Surrogate-model predictions

estimated HSE06 predicts that a complex of Se on the O sublattice and Sc on the Hf sublattice at nearest-neighbour separation in monoclinic HfO2 [P21/c] has a binding energy (attraction positive) for Sc_Hf(+1) + Se_O(+6) → Sc_Hf–Se_O(+7) of 2.15 eV.